Estimated by a model fitted to DFT

At the estimated HSE level, the complex formed by a magnesium dopant on a zirconium site and a copper interstitial defect in HfO4Zr (No. 7) (long-range-ordered alloy) (remark: shallow levels aren't counted) shows a (-/3-) thermodynamic transition level above the valence band edge of 5.18 eV.
According to ML-estimated HSE, P on Si's site next to interstitial Be in 4H-SiC (P63mc) has a binding energy of the complex for P(Si) (q = +1) + Be(i) (q = +2) ⇌ (P(Si)–Be(i)) (q = +3) (energy cost of separating the pair) of -1.1 eV.
At the ML-predicted HSE level, Ti on Al's site next to interstitial H in θ-Al2O3 (C2/m) (remark: shallow levels aren't counted) shows a (0/-) thermodynamic transition level above the valence band edge of 4.94 eV.
At the ML-predicted HSE level, As on Si's site next to interstitial K in alpha-quartz SiO2 (P3221) (remark: shallow levels aren't counted) shows a (2+/+) thermodynamic transition level above the valence band edge of 2.9 eV.